Estimates, from a fitted model

For each compound: ML-estimated compression modulus [GPa]; ML-estimated atomic volume [Å³/atom]; ML-estimated heat conductivity [W/m·K]; ML-estimated thermal expansion coefficient [10⁻⁶ K⁻¹]
GaHgW2O8: 104 13.1 1.93 8.7
BTe: 37.9 21 37.9 11.3
Sr$_{2}$Si$_{2}$NiO$_{7}$ [P$\bar{4}$2$_{1}$m]: 107 13.7 2.59 10.4
Rb$_{5}$OsO$_{6}$: 34.3 19.9 1.19 26.1
F$_{2}$: 4.01 15.2 2.33 44.1
Sc$_{4}$ZnS$_{7}$: 85 21 3.05 9.8
LaIO$_{3}$: 73 17.0 1.49 18.3
NiH$_{6}$C$_{2}$: 20.4 7.9 10.9 25.7
KCaP$_{0.9}$N$_{0.1}$: 32.1 29 1.73 22.0
HOsO$_{3}$: 145 9.6 9.5 8.4
NaGdMgNb2O8: 134 12.1 1.44 10.2
Zn$_{2}$SnGeN$_{4}$ [Pmn2$_{1}$]: 159 12.4 19.1 5.5
Mn$_{3}$As$_{2}$S$_{8}$: 37.6 21 2.25 13.6
Co$_{0.7}$Sr$_{0.3}$O: 97 13.1 3.84 13.2
ZrTi2: 98 19.6 16.3 7.7
Ti$_{3}$Si$_{0.8}$Sn$_{0.2}$C$_{2}$ [P6$_{3}$/mmc]: 177 12.2 34.6 9.1
yttrium pentaphosphide: 65 20 5.0 8.8
Nb$_{3}$O: 226 14.9 16.9 7.4
In$_{3}$Ni$_{5}$ [Pbam]: 139 14.2 21.0 14.4
Mg2CuS3: 73 18.4 2.02 12.5
CsBrCa$_{5}$V$_{2}$O$_{10}$: 63 16.4 1.77 14.3
GdPd$_{3}$B$_{0.2625}$C$_{0.0875}$: 147 16.3 16.4 12.3
Dy$_{2}$Zr$_{2}$Se$_{7}$: 65 24 0.88 11.9
Nb$_{2}$GeB$_{0.1}$C$_{0.9}$: 204 14.1 24.5 8.2